Estimates for ideal, clean interfaces

At the ML-predicted r2SCAN+rVV10 level, Fd-3m LuRh2(111) on P-4m2 CdZnTe2(001) [zincblende (100)] (remark: this method failed a lab check: work of separation) shows an interfacial work of separation of 1.91 J/m^2. According to ML-predicted r2SCAN+rVV10, In(001) on top of Mg(10-10) has an interfacial work of separation of 1.25 J/m^2. At the ML-predicted r2SCAN+rVV10 level, ZrH2(101) on top of Zr3O(11-23) shows an interfacial work of separation of 2.35 J/m^2. At the ML-predicted r2SCAN+rVV10 level, Pm-3m YB6(110) on P-4m2 InGaP2(100) [zincblende (110)] (remark: this method failed a lab check: work of separation) shows an interfacial work of separation of 1.9 J/m^2. At the ML-predicted r2SCAN+rVV10 level, Ta3B2(100) on top of Ni3P(110) shows an interfacial work of separation of 4.08 J/m^2. At the ML-predicted r2SCAN+rVV10 level, VIr3(111) on top of rhombohedral MoS2(0001) (remark: this method failed a lab check: work of separation) shows an interfacial work of separation of 1.68 J/m^2. At the ML-predicted r2SCAN+rVV10 level, Ag(111) on top of SrO(100) (remark: this method failed a lab check: work of separation) shows an interfacial work of separation of 0.72 J/m^2. At the ML-predicted r2SCAN+rVV10 level, TiRe(110) on top of Pd5B2(201) shows an interfacial work of separation of 4.53 J/m^2. At the ML-predicted r2SCAN+rVV10 level, ZrB2(0001) on top of LaCrO3(100) (remark: this method failed a lab check: work of separation) shows an interfacial work of separation of 3.46 J/m^2. According to ML-predicted r2SCAN+rVV10, Fm-3m BaF2(111) on Cmcm DyCl3(010) has an interfacial work of separation of 0.2 J/m^2. At the ML-predicted r2SCAN+rVV10 level, HfH2(101) on top of BiOF(001) (remark: this method failed a lab check: work of separation) shows an interfacial work of separation of 0.92 J/m^2. At the ML-predicted r2SCAN+rVV10 level, PdCoO2(0001) on top of Nb5N6(10-10) shows an interfacial work of separation of 4.61 J/m^2.